P63/m LaBr3(10-10) on R-3m KLaS2(0001) | ML-r²SCAN+rVV10 with HSE06 band edges | valence offset (film less substrate) -2.8 eV
Pm-3m K3AuO(100) on I-4 ZnGa2Se4(001), fit 2 | ML-r²SCAN+rVV10 with HSE06 band edges | valence offset (film less substrate) 0.8 eV
P-3m1 SrMg2As2(10-11) on Pm-3m SrTiO3(100), fit 3 | ML-r²SCAN+rVV10 with HSE06 band edges | valence offset (film less substrate) 3.0 eV
tetragonal SnF4(001) on matlockite-type CaHBr(001) | ML-r²SCAN+rVV10 with HSE06 band edges | valence offset (film less substrate) -5.0 eV